Zr6In2Al [No. 189] | ML-DFT (r2SCAN) | DOS at the Fermi level: 0.9 per eV per atom
Ga2BiS4 [No. 227] | ML-DFT (r2SCAN) | elastic modulus: 29 GPa
Mg2ZnAg2 [No. 71] | ML-DFT (r2SCAN) | ρ0 × λ: 11 ×10⁻¹⁶ Ω m²
K(H3VO4)(H2VO4) [No. 9] | ML-r2SCAN shifted to the HSE06 gap | Δn(589 nm): 0.10